Learned estimates of DFT results (not first-principles results):

[ML-r²SCAN] Li3ScCO5 [Pna21]: hole effective mass m_h* = 6 mₑ
[ML-r²SCAN] Zr3Ni2O8 [C2/m], at 300 K: κ_L (isotopically pure) = 6 W/(m K)
[ML-r²SCAN] VCuTl2Se4 (012) [Fddd]: γ_surf = 0.1 J/m^2
[ML-r2SCAN and r2SCAN+rVV10] Cu2SrGeSe4 [I222]: ε_∞ = 7.6
[ML-r²SCAN] Ga2ZnNiY [I-4m2]: bare plasma frequency ω_pl = 5.5 eV
[ML-r2SCAN+rVV10 with HSE06 band edges] I4/mmm Ba2PbO4(001)/P63/mmc GaSe(0001) interface: band offset VBM(film) − VBM(substrate) = 0.2 eV
[ML-r2SCAN+rVV10] glassy Si0.51Te0.19S0.3 (remark: a learned potential made the glass): per-atom formation energy = -0.2 eV/atom
[ML-HSE06 with spin–orbit coupling] InAs1−xPx (x = 0.375)/GaAs1−xSbx (x = 0.1875) heterostructure on CdS0.6875Se0.3125(110) (remark: this method failed a lab check): band offset CBM(second layer) − CBM(first layer) = 0.0 eV